Machine-learning estimates, not calculations

Within surrogate HSE06, a complex of silver on the hafnium site and fluorine replacing an oxygen atom in polar orthorhombic HfO2 in Pca21 (remark: shallow levels aren't counted) is found to have a E_C − ε(0/-1) of 4.66 eV. A complex of a single Sr atom replacing Hf and the Fe-on-Zr substitution at nearest-neighbour separation in Hf0.5Zr0.5O2 in hafnia's polar orthorhombic form, with Hf and Zr in alternate (001) planes was studied in surrogate HSE06 (remark: shallow levels aren't counted), where its energy of the 0/-1 transition above the valence band top equals 1.15 eV. Within ML-HSE06, substitutional As on the Si site next to the Cu_i defect in α-quartz SiO2 (remark: shallow levels aren't counted) is found to have a thermodynamic +2/+1 level above the valence band of 2.25 eV. A nearest-neighbor pair of a H atom at an interstitial site and a Be_Mg substitution in rock-salt MgO was studied in surrogate HSE06, where its Fermi-level-dependent binding energy at the conduction band's bottom equals 1.35 eV. W(Al) diffusing via V(Al) in charge state -2 in θ-Al2O3 was studied in surrogate HSE06, where its activation energy for migration equals 3.12 eV. Within ML-estimated HSE06, a complex of the C_i defect and Te at a site normally held by S at nearest-neighbour separation in zinc-blende ZnS (remark: shallow levels aren't counted) is found to have a 0/-1 thermodynamic level (from VBM) of 2.57 eV. Cadmium in place of one gallium atom paired with tungsten replacing a gallium atom in β-Ga2O3 in C2/m was studied in estimated HSE06 (remark: shallow levels aren't counted), where its thermodynamic charge transition level (0/-1) from the valence band equals 3.96 eV. A Cl_O substitution paired with Sb substituting for Cu in cuprite Cu2O was studied in ML-predicted HSE06, where its binding energy in the neutral charge state equals 0.41 eV. The first-neighbour pair formed by the Mn_Hf substitutional defect and an extra F atom between lattice sites in HfSiO4 in I41/amd was studied in ML-HSE06 (remark: shallow levels aren't counted), where its E(-2/-3) − E_VBM equals 4.57 eV. Within ML-predicted HSE06, the nearest-neighbour pair of Li at a site normally held by Al and Ta on the Al sublattice in 2H-AlN is found to have a binding energy (positive if they attract) (Li_Al(0) + Ta_Al(+2) → Li_Al–Ta_Al(+2)) of 0.52 eV. The As monovacancy adjacent to a single Ti atom replacing Ga in zinc-blende GaAs in F-43m was studied in surrogate HSE06 (remark: shallow levels aren't counted), where its position of the +2/+1 level above the VBM equals 0.24 eV. Within ML-predicted HSE06, C substituting for Se beside an Al_Zn substitution in zinc-blende ZnSe (remark: shallow levels aren't counted) is found to have a transition level above valence band (0/-1) of 0.58 eV.